Machine-learning estimates, not calculations

With ML-HSE06, we obtain for yttrium at the zirconium position paired with beryllium at an interstitial site in ordered Hf0.5Zr0.5O2 (Pc) (alloy with ordered site occupancy) an E_bind (energy cost of separating the pair) for neutral pair from neutral constituents of 3.64 eV.